## triclinic Pd$_{4}$C(221) in P$\bar{1}$, no. 2
ML-r²SCAN results
electron work function: 5.0 eV

## LiSb6In in P4/mmm, (001) surface
ML-r²SCAN results
electron work function: 4.2 eV

## rhombohedral Bi$_{2}$SbTe$_{4}$(10$\bar{1}$4) in R$\bar{3}$m, no. 166
ML-r²SCAN+rVV10 results
electron work function: 4.2 eV

## cubic CsBi$_{2}$(111) in Fd$\bar{3}$m, no. 227
ML-r²SCAN+rVV10 results
electron work function: 2.2 eV

## cubic ThIn(100) in Pm$\bar{3}$m, no. 221
ML-r²SCAN results
electron work function: 3.8 eV

## Y2Cu2In in P4/mbm, (110) surface
ML-r²SCAN results
electron work function: 3.9 eV

## monoclinic La$_{7}$Sn$_{4}$O$_{19}$(100) in C2/m, no. 12
ML-r²SCAN results
electron work function: 4.6 eV

## trigonal Ti$_{4}$Al$_{24}$V$_{11}$O$_{13}$(10$\bar{1}$2) in P3m1, no. 156
ML-r²SCAN results
electron work function: 4.0 eV